Surrogate-model predictions

Task: estimate the estimated r2SCAN+rVV10 result for tetragonal YB4(100)/orthorhombic Ti9Se2(010).
Answer: work per unit area to separate the interface into two free surfaces 2.05 J m⁻²

Q: What does estimated r2SCAN+rVV10 give for tetragonal TaAs(101)/hexagonal Ta3AlC2(0001)?
A: The work per unit area to separate the interface into two free surfaces is 4.04 J m⁻².

Q: What does estimated r2SCAN+rVV10 give for Pnma CoB(001) on R-3m TlErS2(0001) (remark: this method failed a lab check: work of separation)?
A: The work per unit area to separate the interface into two free surfaces is 0.72 J m⁻².

Task: estimate the estimated r2SCAN+rVV10 result for cubic PaAs(100)/tetragonal Mo3B2(201).
Answer: work per unit area to separate the interface into two free surfaces 2.95 J m⁻²

Task: estimate the estimated r2SCAN+rVV10 result for P63/mmc Tb(0001) on I4/mmm NbPd3(112).
Answer: work per unit area to separate the interface into two free surfaces 3.45 J m⁻²

Task: estimate the estimated r2SCAN+rVV10 result for cubic LuRh2(110)/cubic LiGa(100).
Answer: work per unit area to separate the interface into two free surfaces 3.1 J m⁻²

Q: What does estimated r2SCAN+rVV10 give for Fd-3m LuIr2(100) on Fd-3m Si(110) (remark: this method failed a lab check: work of separation)?
A: The work per unit area to separate the interface into two free surfaces is 3.77 J m⁻².

Task: estimate the estimated r2SCAN+rVV10 result for hexagonal BaAg5(0001)/rhombohedral CdCl2(0001) (remark: this method failed a lab check: work of separation).
Answer: work per unit area to separate the interface into two free surfaces 0.46 J m⁻²

Task: estimate the estimated r2SCAN+rVV10 result for hexagonal TiB2(0001)/trigonal TiS2(0001) (remark: this method failed a lab check: work of separation).
Answer: work per unit area to separate the interface into two free surfaces 3.64 J m⁻²

Task: estimate the estimated r2SCAN+rVV10 result for cubic Fe4N(111)/tetragonal MnIr(110).
Answer: work per unit area to separate the interface into two free surfaces 4.56 J m⁻²

Task: estimate the estimated r2SCAN+rVV10 result for rhombohedral Pd20Te7(11-20)/cubic ThTe(111).
Answer: work per unit area to separate the interface into two free surfaces 3.36 J m⁻²

Q: What does estimated r2SCAN+rVV10 give for P63/mmc Ti3Al(10-10) on R-3c Ba3W2O9(11-20) (remark: this method failed a lab check: work of separation)?
A: The work per unit area to separate the interface into two free surfaces is 1.73 J m⁻².

Q: What does estimated r2SCAN+rVV10 give for cubic PrH2(111)/tetragonal BiOI(001) (remark: this method failed a lab check: work of separation)?
A: The work per unit area to separate the interface into two free surfaces is 0.41 J m⁻².

Task: estimate the estimated r2SCAN+rVV10 result for hexagonal PtSn(10-10)/tetragonal Zr3Te(110).
Answer: work per unit area to separate the interface into two free surfaces 3.7 J m⁻²

Q: What does estimated r2SCAN+rVV10 give for cubic K(111)/rhombohedral RbLuO2(10-14) (remark: this method failed a lab check: work of separation)?
A: The work per unit area to separate the interface into two free surfaces is 0.24 J m⁻².

Q: What does estimated r2SCAN+rVV10 give for tetragonal CaZnF4(001)/cubic HfO2(110)?
A: The work per unit area to separate the interface into two free surfaces is 1.6 J m⁻².

Q: What does estimated r2SCAN+rVV10 give for Cmcm YGe3(001) on Pm-3m MgAu(111)?
A: The work per unit area to separate the interface into two free surfaces is 1.78 J m⁻².

Q: What does estimated r2SCAN+rVV10 give for Fd-3m PrMg2(100) on F-43m GaSb(100) (remark: this method failed a lab check: work of separation)?
A: The work per unit area to separate the interface into two free surfaces is 2.35 J m⁻².

Q: What does estimated r2SCAN+rVV10 give for fluorite-structured NiSi2(111) with a Tl(0001) overlayer (remark: this method has passed no lab check, and failed one on pairs that react)?
A: The reversible work per unit area to separate the interface into two free surfaces is 1.23 J m⁻².

Task: estimate the estimated r2SCAN+rVV10 result for hexagonal Tc(10-11)/cubic Pt(100).
Answer: work per unit area to separate the interface into two free surfaces 5.57 J m⁻²

Q: What does estimated r2SCAN+rVV10 give for hexagonal Ti2AlN(0001)/trigonal Ti3O(10-11)?
A: The work per unit area to separate the interface into two free surfaces is 3.85 J m⁻².

Task: estimate the estimated r2SCAN+rVV10 result for I4/mmm Ba2SnO4(001) on Fd-3m Ge(111).
Answer: work per unit area to separate the interface into two free surfaces 0.67 J m⁻²

Q: What does estimated r2SCAN+rVV10 give for cubic ZnGa2O4(100)/cubic GaAs(110)?
A: The work per unit area to separate the interface into two free surfaces is 1.75 J m⁻².

Task: estimate the estimated r2SCAN+rVV10 result for Fm-3m Cu(110) on P-6m2 WN(0001).
Answer: work per unit area to separate the interface into two free surfaces 4.46 J m⁻²